Right, the ML-estimated band gap E_g of Rh0.6365Tb0.0335Se2 is 0.37 electron volts.
Right, the ML-estimated resistivity of CuV2Se4 is 2895 μΩ cm.
Right, the ML-estimated band gap E_g of Cs0.1Tl5.9OCl4 is 2.45 electron volts.
Right, the ML-estimated heat conductivity of Al3Dy2Ba3P7 is 1.28 W/mK.
Right, the ML-estimated average atomic volume of Cs3AsS2O2 (Pbca, no. 61) is 30.2 Å³.
Right, the ML-estimated Debye temperature Θ_D of CuSrSi3 is 438 K.
Right, the ML-estimated melting point of HoS0.99O0.01 is 2265 K.
Right, the ML-estimated band gap E_g of PtHf2Nd2O9 is 2.19 electron volts.